Estimates for ideal, clean interfaces

* KTbS2(0001) [R-3m] on a SrZrO3(100) [Pm-3m] substrate: surrogate r²SCAN+rVV10 work of separation 0.42 J/m²
* Co2Si(100) [Pnma] on a SrHg(110) [Pm-3m] substrate: surrogate r²SCAN+rVV10 work of separation 2.51 J/m²
* TaC(100) [Fm-3m] on a Ni2B(211) [I4/mcm] substrate: surrogate r²SCAN+rVV10 work of separation 3.36 J/m²
* Pd(111)/fluorite-type CaF2(111) interface: surrogate r²SCAN+rVV10 (remark: this method failed a lab check: a work of adhesion's change between two substrates) work of separation 0.57 J/m²
* V3Si(100) [Pm-3n] on a BAs(100) [F-43m] substrate: surrogate r²SCAN+rVV10 (remark: this method failed a lab check: work of separation) work of separation 3.13 J/m²
* P42/mnm V8N(100) on P63/mmc Lu(10-10): surrogate r²SCAN+rVV10 work of separation 3.75 J/m²
* PdAs2(110) [Pa-3] on a HoAs(100) [Fm-3m] substrate: surrogate r²SCAN+rVV10 work of separation 1.23 J/m²
* NiSb(10-11) [P6_3/mmc] on a Ti2GaN(0001) [P6_3/mmc] substrate: surrogate r²SCAN+rVV10 work of separation 3.84 J/m²
* RbHoS2(10-14) [R-3m] on an InP(110) [F-43m] substrate: surrogate r²SCAN+rVV10 work of separation 0.62 J/m²
* I4/mmm MoSi2(001) on Fm-3m ScN(100): surrogate r²SCAN+rVV10 (remark: this method failed a lab check: work of separation) work of separation 3.22 J/m²
* Be(0001) [P6_3/mmc] on a Mg2Ge(110) [Fm-3m] substrate: surrogate r²SCAN+rVV10 (remark: this method failed a lab check: work of separation) work of separation 1.6 J/m²
* Pb(001)/rutile-type SnO2(110) interface: surrogate r²SCAN+rVV10 (remark: this method failed a lab check: a work of adhesion's change between two substrates) work of separation 0.98 J/m²